Machine-learning estimates, not calculations

zircon (ZrSiO4), In-Ta pair (In_Zr–Ta_Zr) | estimated DFT-HSE06 (remark: shallow levels aren't counted) | (0/-) CTL above the VBM: 5.4 eV
monoclinic HfO2 in P21/c, Be on Hf's site next to N on O's site | estimated DFT-HSE06 (remark: shallow levels aren't counted) | (5+/3+) CTL above the VBM: 0.5 eV